Properties predicted by machine learning for real and hypothetical materials (not simulated directly).

With ML-HSE06, we obtain for PbTiO₄ (I4₁md) an ε_∞ of 5.64.

With ML-r2SCAN and r2SCAN+rVV10, we obtain for PbGeF₄ (P1̄) an ε_∞ of 3.27.

With ML-HSE06, we obtain for Ag₄UO₅ (I4/m) an ε_∞ of 5.67.

Calculations on Zn2GeO4 (Pnma) with ML-r2SCAN+U and HSE06 yield an ε_∞ of 3.10.

With ML-r2SCAN, we obtain for SrMoS₄ (I4₁/a) an optical dielectric constant calculated with r2SCAN of 6.76.

Calculations on LaYScAlO₆ (P4₂/n) with ML-r2SCAN yield an optical dielectric constant calculated with r2SCAN of 4.32.

Calculations on Tb₂Sn₂Te₇ (Fmm2) with ML-r2SCANh yield an ε_∞ of 10.2.

Calculations on FeTh₂Te₅ (C2/c) with ML-HSE06 yield an ε_∞ of 12.3.

With ML-r2SCAN, we obtain for CaNd₃O₄Se₂Cl (Amm2) an optical dielectric constant calculated with r2SCAN of 5.48.

With ML-HSE06, on the structure from r2SCAN+rVV10, we obtain for SrLuAgS₃ (C2/m) an ion-clamped dielectric constant from the HSE06 hybrid functional of 5.78.

With ML-HSE06, we obtain for BaSrYSbO₆ (F4̄3m) an ε_∞ of 3.68.

Calculations on barium orthoplumbate (P4₂/ncm) with ML-r2SCAN0 yield an ε_∞ of 4.04.

Calculations on SrLa₂Cu₂O₆ (I4/mmm) with ML-r2SCAN and HSE06 yield an ε_∞ of 4.87.

With ML-r2SCAN, we obtain for KLiZnS2 (P3m1) an ε_∞ of 4.23.

With ML-r2SCAN+U+rVV10 and HSE06, we obtain for Mn2SnF6 (P-31m) an ε_∞ of 2.64.

Calculations on Ba₄Sr₂Ag₃Te₂As₃Se (P2₁/m) with ML-r2SCAN yield an optical dielectric constant calculated with r2SCAN of 8.3.